Surrogate-model predictions

With ML-estimated r2SCAN+rVV10, we obtain for MgSiN2 (120) grown on InI (001) a W_sep of 0.82 J m⁻². Calculations on AuZn (100) grown on Mo3B2 (100) with ML-estimated r2SCAN+rVV10 yield a W_sep of 3.92 J m⁻². Calculations on Pm-3m ZrRh3(111) on C2/m TaTe2(20-1) with ML-estimated r2SCAN+rVV10 yield a W_sep of 1.88 J m⁻². With ML-estimated r2SCAN+rVV10, we obtain for Sr2Nb2O7 (010) grown on CaO (100) a W_sep of 0.71 J m⁻². With ML-estimated r2SCAN+rVV10, we obtain for Y2BiO2 (001) grown on ZrTe (11-20) a W_sep of 1.58 J m⁻². Calculations on UO2F2 (0001) grown on AlNbO4 (001) with ML-estimated r2SCAN+rVV10 yield a W_sep of 0.29 J m⁻². Calculations on HoN (100) grown on monoclinic HfZrO4 (001) [ferroelectric hafnia (100)] with ML-estimated r2SCAN+rVV10 yield a W_sep of 1.84 J m⁻². Calculations on Tl (10-11) grown on YbHg (110) with ML-estimated r2SCAN+rVV10 yield a W_sep of 1.35 J m⁻². Calculations on Ta3AlC2 (0001) grown on InP (111)B with ML-estimated r2SCAN+rVV10 (remark: this method failed a lab check: work of separation) yield a W_sep of 3.51 J m⁻². With ML-estimated r2SCAN+rVV10, we obtain for Nb5Ge3 (110) grown on MoC (10-10) a W_sep of 4.66 J m⁻². With ML-estimated r2SCAN+rVV10, we obtain for IrO2 (110) grown on V3Si (110) a W_sep of 5.34 J m⁻². Calculations on Al (111) grown on BaO (100) with ML-estimated r2SCAN+rVV10 (remark: this method failed a lab check: work of separation) yield a W_sep of 0.93 J m⁻². With ML-estimated r2SCAN+rVV10, we obtain for Pnma IrGe(001) on C2/m Lu2Si2O7(010) (remark: this method failed a lab check: work of separation) a W_sep of 1.25 J m⁻². With ML-estimated r2SCAN+rVV10, we obtain for CuS (0001) grown on Mo3B2 (110) a W_sep of 3.85 J m⁻². With ML-estimated r2SCAN+rVV10, we obtain for Sc5Ge3 (10-11) grown on NiB (110) a W_sep of 3.53 J m⁻². Calculations on P-3m1 HfSe2(0001) on R-3m B(10-11) with ML-estimated r2SCAN+rVV10 yield a W_sep of 1.1 J m⁻². With ML-estimated r2SCAN+rVV10, we obtain for I41/amd WB(112) on C2/m MgV2O6(001) (remark: this method failed a lab check: work of separation) a W_sep of 1.08 J m⁻². With ML-estimated r2SCAN+rVV10, we obtain for P63/mmc Zr(10-10) on Fm-3m MgO(100) (remark: this method failed a lab check: work of separation) a W_sep of 1.2 J m⁻². With ML-estimated r2SCAN+rVV10, we obtain for P6222 NbGe2(10-10) on Fm-3m Au(110) a W_sep of 2.63 J m⁻². With ML-estimated r2SCAN+rVV10, we obtain for ScPtSb (110) grown on NaAlF4 (010) a W_sep of 0.39 J m⁻². With ML-estimated r2SCAN+rVV10, we obtain for Bi (01-12) grown on Ni3P (110) a W_sep of 1.51 J m⁻². Calculations on P6/mmm TiB2(0001) on Fm-3m Rb2O(111) with ML-estimated r2SCAN+rVV10 (remark: this method failed a lab check: work of separation) yield a W_sep of 0.77 J m⁻². Calculations on Im-3m Li(110) on P31c Si3N4(10-10) with ML-estimated r2SCAN+rVV10 (remark: this method failed a lab check: work of separation) yield a W_sep of 2.68 J m⁻². Calculations on ZrAl3 (001) grown on Al (111) with ML-estimated r2SCAN+rVV10 yield a W_sep of 2.22 J m⁻². With ML-estimated r2SCAN+rVV10, we obtain for ZrAl3 (001) grown on PbClF (001) (remark: this method failed a lab check: work of separation) a W_sep of 0.77 J m⁻². With ML-estimated r2SCAN+rVV10, we obtain for HfGeTe4 (010) grown on Bi2GeO5 (100) a W_sep of 0.21 J m⁻². Calculations on ZrNi3 (0001) grown on SrPd5 (0001) with ML-estimated r2SCAN+rVV10 yield a W_sep of 4.24 J m⁻². Calculations on Nb3Se4 (10-10) grown on NiAs (10-11) with ML-estimated r2SCAN+rVV10 yield a W_sep of 1.65 J m⁻². With ML-estimated r2SCAN+rVV10, we obtain for Dy (0001) grown on 6H SiC (0001)B (remark: this method failed a lab check: work of separation) a W_sep of 4.67 J m⁻². Calculations on the PtCoO2 (11−20)/Pb (001) interface with ML-estimated r2SCAN+rVV10 (remark: this method has passed no lab check, and failed one on pairs that react) yield a W_sep of 1.65 J m⁻². With ML-estimated r2SCAN+rVV10, we obtain for Si (110) grown on Xe (110) a W_sep of 0.17 J m⁻². With ML-estimated r2SCAN+rVV10, we obtain for V (111) grown on TiGe2 (010) a W_sep of 4.2 J m⁻².